Machine-learning estimates, not calculations

With estimated r2SCAN+rVV10, we obtain for CuZn (110)/Ti-terminated Ti3AlC2 (0001) (remark: this method has passed no lab check, and failed one on pairs that react) a work of separation of 3.8 J/m².

With estimated r2SCAN+rVV10, we obtain for P63/mmc Na3P(0001) on P63/mmc SrCuAs(10-10) a work of separation of 0.99 J/m².